Approximate values: calculated results with some random noise added.

With exchange and correlation described by approximate r²SCAN, the acceptor ionization energy (0/-1) for the B_C-Cl_C complex in 4H-SiC is about 2.1 eV.
Turning to the Hf_Zr-N_O complex in baddeleyite (ZrO2), the approximate r²SCAN lowest total energy found for defects 4.94 Å apart minus that of the nearest pair in the -1 charge state amounts to 0.0 eV.
Result for P-4m2 Si3Ge(110) [diamond structure (100)] on Pm-3m KZnF3(100), approximate r²SCAN+rVV10 with HSE06 band edges level, ΔEc (Si3Ge relative to KZnF3): -2.9 eV.
This section concerns monoclinic hafnium triselenide (001)/perovskite potassium tantalate (100), whose ΔEv (HfSe3 relative to KTaO3) in approximate r²SCAN+rVV10 with HSE06 band edges is -0.27 eV.
